Properties predicted by machine learning for possibly hypothetical materials (not simulated directly)

Calculations on O6Rb2Se2Sr [C2/m] with ML-r2SCAN with spin–orbit coupling yield a valence spin splitting of 0.00 meV.
Calculations on Li13H11FO4 [P-1] with ML-r2SCAN with spin–orbit coupling yield a valence spin splitting of 0.00 meV.
Calculations on Ba3In2Sb4 [Pnma] with ML-r2SCAN with spin–orbit coupling yield a valence spin splitting of 0.00 meV.
Calculations on Br4O12Ti [P21/c] with ML-r2SCAN with spin–orbit coupling yield a valence spin splitting of 0.00 meV.
With ML-r2SCAN with spin–orbit coupling, we obtain for HfP2Se6 [P42/m] a valence spin splitting of 0.00 meV.
Calculations on GaLaN2 [P-1] with ML-r2SCAN with spin–orbit coupling yield a valence spin splitting of 0.00 meV.
Calculations on Ag2AsCsO4 [I-42m] with ML-r2SCAN with spin–orbit coupling yield a valence spin splitting of 0.18 meV.
Calculations on C12H12BBrCdN8 [P4/n] with ML-r2SCAN with spin–orbit coupling yield a valence spin splitting of 0.00 meV.